Estimates for ideal, clean interfaces

{"compound": "Pm-3m ScPt3(111) on Pm-3n V3Ge(111)", "method": "surrogate r2SCAN+rVV10", "work of separation [J/m²]": 4.15}
{"compound": "ZrO2(110) (Pca2_1) on a Si2N2O(110) (Cmc2_1) substrate", "method": "surrogate r2SCAN+rVV10", "work of separation [J/m²]": 2.63}